This document contains no calculations or measurements, only machine-learned estimates of what each named method would give. Some random noise has been added.

Next is Au(001) on monoclinic tungsten trioxide-type WO3(001) with an amount of Cr equivalent to 1.08 ML where the two meet (remark: not checked against measurements), where surrogate r2SCAN puts the work of separation at 1.5 J/m².
For Y(0001) in contact with HfC(001) (rock salt structure) across an interface containing 9.3 atoms/nm² of Zr (remark: this method has passed no lab check, and failed one on pairs that react), the surrogate r2SCAN+rVV10 relaxed adhesion energy (work per area to split the interface, minimized over which surface keeps the impurity) is 2.6 J/m2.
The surrogate r2SCAN+rVV10 functional places the interfacial work of separation for CrB-type NbB(111) coated with Cr(110), with F at a coverage of 0.40 ML at the boundary (remark: this method has passed no lab check, and failed one on pairs that react) at about 1.6 J/m2.
The surrogate r2SCAN+rVV10 value of the separation energy per unit area (after relaxation, impurity kept on the side that minimizes the energy) for the interface between Ag(111) and Si2N2O(010) (sinoite structure) containing O at a dose of 1.3e15 cm^-2 (remark: this method failed its lab check) is 2.10 J/m2.
Going by surrogate r2SCAN, the relaxed work of separation (cost per unit area of detaching the film, with the impurity on the more favourable face) for an overlayer of Re(0001) on Ta-ended Ta2B(001) (CuAl2 structure) with H at 0.60 monolayer coverage at the buried interface (remark: not checked against measurements) should be about 3.9 J/m².
[surrogate r2SCAN] The work of separation after relaxation for Pt(001) on delafossite-type PtCoO2(11-20) with H impurities at 3.5e14 cm⁻² between them (remark: not checked against measurements) is about 2.0 J/m².
Note that the surrogate r2SCAN+rVV10 relaxed work of separation for a film of Ru(0001) on zircon-type YVO4(110) with C at an areal density of 7.4 nm^-2 at the interface (remark: this method failed a lab check: a work of adhesion's change between two substrates) is about 0.87 J/m2.
Within surrogate r2SCAN, the work of separation for Nb(110) on B-ended Ta2B(001) (CuAl2 structure) with 3.0e14 atoms/cm² of O trapped beneath the film (remark: not checked against measurements) comes to 3.8 J/m².
Entry for Sn(100) bonded to NbN(001) (rock salt structure) with H at an areal density of 9.3 nm^-2 in between (remark: not checked against measurements): surrogate r2SCAN relaxed interfacial work of separation = about 0.4 J/m².
Within the surrogate r2SCAN+rVV10 approximation, the work of separation after relaxation for Cu(111) deposited over 7.1 atoms/nm² of S on TaN-ended TaN(11-21) (ε-TaN structure) (remark: this method has passed no lab check, and failed one on pairs that react) takes the value 1.7 J/m2.
Result for the TiN(001)/PtSi(011) (MnP structure) junction incorporating 3.4 atoms of B per square nanometre (remark: not checked against measurements), surrogate r2SCAN level, impurity-modified work of separation: 1.4 J/m2.
For a system consisting of a layer of CuZn(110) on a substrate of Ni2B(101) (CuAl2 structure) with 0.38 ML of S sandwiched between them (remark: not checked against measurements), the surrogate r2SCAN relaxed film-substrate work of separation is about 1.0 J/m2.
We report the surrogate r2SCAN relaxed film-substrate work of separation for Al3Sc(111) deposited over N at 0.60 monolayer coverage on α-cristobalite-type SiO2(001) (remark: not checked against measurements) as 2.2 J/m².
In the surrogate r2SCAN+rVV10 description of Mo(110) on Na2O(111) (antifluorite structure) with 3.8 atoms of Cr per square nanometre where the two meet (remark: this method failed a lab check: a work of adhesion's change between two substrates), the relaxed film-substrate work of separation is about 1.8 J/m².
